These notes report only estimates from a machine-learned model of what the named methods would give, not calculations or measurements. Some random noise has been added.

Note on interstitial Zr at an interface site in the Pd$_{2}$Ge/SiGe(100) stack (remark: an idealized interface): interface segregation energy (lowest-energy interface site minus semiconductor bulk site) with estimated r2SCAN meta-GGA is -2.0 eV.
Based on estimated r2SCAN meta-GGA, the segregation energy (final minus initial energy as the dopant leaves the semiconductor interior for the best interface site) for the Au interstitial where Pd meets Si(110) (remark: an idealized interface) is estimated at -3.3 eV.
The interface segregation energy (lowest-energy interface site minus semiconductor bulk site) for the Nb_i defect at the a-Zr$_{0.7}$La$_{0.3}$O$_{1.85}$/Si(100) interface (remark: an idealized interface; a learned potential made the glass), according to estimated r2SCAN meta-GGA, is 0.11 eV.
We report the estimated r2SCAN meta-GGA solute segregation energy (energy with the dopant at its preferred interface site less that with it in the semiconductor) for interstitial Li at the plane of contact between TiAl (L10) and Si(111) (remark: an idealized interface) as -0.6 eV.
Based on estimated r2SCAN meta-GGA, the dopant segregation energy (positive if the dopant prefers the semiconductor interior to every interface site) for Te on a host lattice site at the interface that Si(111) forms with Rh$_{2}$Sn (remark: an idealized interface) is estimated at -1.6 eV.
The predicted best-site segregation energy for P at a site normally held by Si at the junction of ZrAs and Si(111) (remark: an idealized interface), using estimated r2SCAN meta-GGA, is -0.1 eV.
Within estimated r2SCAN meta-GGA, the segregation energy (negative when the best interface site is more stable than a site inside the semiconductor) for the Zn-on-Si substitution at the interface of Si(100) with an overlayer of a-Ta$_{0.7}$Ga$_{0.3}$O$_{2.2}$ (remark: an idealized interface; a learned potential made the glass) comes to 0.5 eV.
The segregation energy (final minus initial energy as the dopant leaves the semiconductor interior for the best interface site) obtained with estimated r2SCAN meta-GGA for a single Ta interstitial at the interface that Ge(111) forms with CoSi (FeSi type) (remark: an idealized interface) is -2.57 eV.
For an extra S atom between lattice sites sitting between the Sr$_{5}$Ge$_{3}$ film and the Ge(110) surface (remark: an idealized interface), we find the estimated r2SCAN meta-GGA minimum segregation energy (interface minus semiconductor interior, at the most favourable site) to be -3.95 eV.
Method: estimated r2SCAN meta-GGA; property: segregation energy per dopant atom; structure: S at an interstitial site sitting between the TaB$_{2}$ film and the Si(100) surface (remark: an idealized interface); value: about -3.0 eV.
In this work, the energy of segregation (dopant at the optimal interface site minus dopant in the semiconductor) for the Sc/SiGe(100) interface with B at a site normally held by Si (remark: an idealized interface) at the estimated r2SCAN meta-GGA level is -1.0 eV.
According to estimated r2SCAN meta-GGA, the segregation energy (dopant energy at the best interface site minus that inside the semiconductor) for substitutional Bi at the junction of Er$_{2}$Pt (relaxed from COD 1524412) and SiGe(110) (remark: an idealized interface) equals about -1.92 eV.
Next is Se on a host lattice site at the plane of contact between ZrGe$_{2}$ (C49) and Ge(111) (remark: an idealized interface), where estimated r2SCAN meta-GGA puts the energy of segregation (dopant at the optimal interface site minus dopant in the semiconductor) at -3.66 eV.
The short answer is that the estimated r2SCAN meta-GGA segregation energy per dopant atom for a single Zn atom replacing Si located at the Si(100)/Ir boundary (remark: an idealized interface) is -1.9 eV.
For interstitial Cu at the junction of Ni$_{2}$Ge and Ge(110) (remark: an idealized interface), estimated r2SCAN meta-GGA gives the best-site segregation energy as about -1.7 eV.
With exchange and correlation described by estimated r2SCAN meta-GGA, the best-site segregation energy for Bi at a site normally held by Si where NbGe$_{2}$ (CrSi2 type) meets SiGe(110) (remark: an idealized interface) is -1.57 eV.
The estimated r2SCAN meta-GGA functional places the bulk-to-interface segregation energy for an extra C atom between lattice sites at an interface site in the Y$_{3}$Si$_{5}$/Ge(110) stack (remark: an idealized interface) at -3.70 eV.
For the minimum segregation energy (interface minus semiconductor interior, at the most favourable site) for the Mg-on-Ge substitution at the Ge(100) face beneath a layer of ScB$_{2}$ (remark: an idealized interface), the estimated r2SCAN meta-GGA value is about -2.21 eV.
